1. TiW(110) (Fd-3m) [bcc (110)]/CdCl2(0001) (R-3m) interface: ML-r2SCAN+rVV10 (remark: this method failed a lab check) work of separation W_sep 1.1 J/m²
2. two-layer Sb2CuS4: ML-r2SCAN+rVV10 (remark: this method failed a lab check) ideal work of separation 0.37 J/m²
3. Ta3Ir deposited on HfO2: ML-r2SCAN meta-GGA (remark: a learned potential made the glass; this method failed a lab check) EWF 3.8 eV
4. a-Si0.72Al0.18La0.1O1.86: ML-r2SCAN meta-GGA (remark: a learned potential made the glass) estimated bandgap with tail states 4.4 eV
5. Hg in the Ni matrix (T = 750 K): ML-r2SCAN meta-GGA intergranular segregation free energy -0.8 eV
6. monoclinic Tl2SnF4 (P2_1/m): ML-r2SCAN meta-GGA estimated energy gap 2.9 eV
7. monoclinic PmP2O6Br (C2/m): ML-r2SCAN+rVV10 me* 1.1 m_0
8. orthorhombic BaPdCd2 (Cmcm): ML-r2SCAN meta-GGA plasma energy 3.8 eV
9. SrSnO3/NaTaO3 on KNbO3(001): an ML model of a dielectric-dependent hybrid + SOC (remark: this method failed a lab check) band offset CBM(NaTaO3) − CBM(SrSnO3) 0.1 eV
10. β-Al1.25Ga0.75O3/β-Al1.25In0.5Ga0.25O3, (−201) orientation, at the in-plane lattice constant of β-Al0.75Ga1.25O3: an ML model of a dielectric-dependent hybrid + SOC (remark: this method failed a lab check) band offset CBM(β-Al1.25In0.5Ga0.25O3) − CBM(β-Al1.25Ga0.75O3) -0.5 eV
11. monoclinic Na3PaSn2Se6(201) (C2/m): ML-r2SCAN+rVV10 surface energy 0.4 J/m²
12. triclinic Sr3V2O6(11-2) (P-1): ML-r2SCAN+U+rVV10 ionisation energy 2.8 eV